Estimates for ideal, clean interfaces

According to surrogate r2SCAN+rVV10, the tetragonal Ga2AsP(100) [zincblende (110)]/cubic Cu3NbS4(110) interface has a separation work of 1 J/m².
According to surrogate r2SCAN+rVV10, Pmmn Ag3Sn(100) on Cmcm TlI(010) (remark: this method failed a lab check: work of separation) has a separation work of 0.5 J/m².
According to surrogate r2SCAN+rVV10, the orthorhombic Ru5Si3(110)/tetragonal CoPt(100) interface has a separation work of 4.3 J/m².
According to surrogate r2SCAN+rVV10, the fcc Cu(100)/rock-salt ThSe(100) interface has a separation work of 1.7 J/m².
According to surrogate r2SCAN+rVV10, the fcc Co(110)/columbite MgNb2O6(010) interface (remark: this method failed a lab check: work of separation) has a separation work of 1.6 J/m².
At the surrogate r2SCAN+rVV10 level, the tetragonal Hf3Te2(001)/α-CdP2(010) interface (remark: this method failed a lab check: work of separation) shows a separation work of 0.3 J/m².
At the surrogate r2SCAN+rVV10 level, the C40 TaGe2(10-11)/cubic FeRh(111) interface shows a separation work of 3.6 J/m².
At the surrogate r2SCAN+rVV10 level, the bcc Na(100)/rhombohedral RbLaO2(10-14) interface (remark: this method failed a lab check: work of separation) shows a separation work of 0.3 J/m².
At the surrogate r2SCAN+rVV10 level, the cubic Cu3TaS4(100)/tetragonal SrWO4(001) interface shows a separation work of 0.8 J/m².
At the surrogate r2SCAN+rVV10 level, P-3m1 Er2O2Se(01-11) on Fm-3m SrO(100) shows a separation work of 0.8 J/m².
According to surrogate r2SCAN+rVV10, P63/mmc BaNiO3(10-10) on R-3m NaRhO2(0001) has a separation work of 1.6 J/m².
According to surrogate r2SCAN+rVV10, P4/mmm TaRu(110) on P63/mmc Cr2AlC(0001) has a separation work of 5.4 J/m².
According to surrogate r2SCAN+rVV10, the hexagonal Dy(0001)/hexagonal Ho(0001) interface has a separation work of 2.4 J/m².
At the surrogate r2SCAN+rVV10 level, the tetragonal Ti5Te4(100)/tetragonal SrMoO4(112) interface (remark: this method failed a lab check: work of separation) shows a separation work of 0.4 J/m².
According to surrogate r2SCAN+rVV10, the orthorhombic SrNbO3(101)/bcc W(110) interface has a separation work of 2.9 J/m².
At the surrogate r2SCAN+rVV10 level, the tetragonal Ir3Si(110)/rhombohedral Sb(0001) interface shows a separation work of 2.7 J/m².
According to surrogate r2SCAN+rVV10, the cubic LaZn(111)/tetragonal TiSb2(112) interface has a separation work of 2.3 J/m².
At the surrogate r2SCAN+rVV10 level, P63/mmc Pt2B(10-10) on P-3m1 HfTe2(0001) shows a separation work of 0.9 J/m².
According to surrogate r2SCAN+rVV10, the tetragonal Cr5B3(101)/tetragonal SrCu2O2(101) interface (remark: this method failed a lab check: work of separation) has a separation work of 2.5 J/m².
According to surrogate r2SCAN+rVV10, the orthorhombic Pd7Se4(010)/orthorhombic Sr2PdO3(001) interface (remark: this method failed a lab check: work of separation) has a separation work of 0.9 J/m².
According to surrogate r2SCAN+rVV10, Fm-3m KH(110) on C2/c Nb2O5(001) has a separation work of 0.9 J/m².
At the surrogate r2SCAN+rVV10 level, the rhombohedral CaCN2(01-12)/orthorhombic Gd3NbO7(100) interface shows a separation work of 1 J/m².
At the surrogate r2SCAN+rVV10 level, Im-3m W(110) on R-3m TlBiS2(01-12) (remark: this method failed a lab check: work of separation) shows a separation work of 2.3 J/m².
According to surrogate r2SCAN+rVV10, the orthorhombic ZrPtGe(101)/cubic HfW2(110) interface has a separation work of 4.3 J/m².
At the surrogate r2SCAN+rVV10 level, the cubic LaPt2(111)/cubic YSe(100) interface shows a separation work of 1.5 J/m².
According to surrogate r2SCAN+rVV10, the cubic NdB6(111)/CsCl-type HoHg(111) interface has a separation work of 2 J/m².
At the surrogate r2SCAN+rVV10 level, the rhombohedral B13C2(0001)/orthorhombic Si2CN4(100) interface (remark: this method failed a lab check: work of separation) shows a separation work of 2.6 J/m².
At the surrogate r2SCAN+rVV10 level, the trigonal Ag2F(10-10)/orthorhombic YGe(001) interface shows a separation work of 2.7 J/m².
At the surrogate r2SCAN+rVV10 level, the cubic LaMg2(110)/cubic HfO2(110) interface (remark: this method failed a lab check: work of separation) shows a separation work of 2 J/m².
At the surrogate r2SCAN+rVV10 level, Pnnm FeSe2(010) on P3121 GeO2(01-11) shows a separation work of 1.2 J/m².
According to surrogate r2SCAN+rVV10, the fluorite-type PtIn2(110)/rock-salt InTe(100) interface has a separation work of 1 J/m².
At the surrogate r2SCAN+rVV10 level, R-3 La4Ti3O12(0001) on Pnma BaCu2Se2(001) shows a separation work of 0.9 J/m².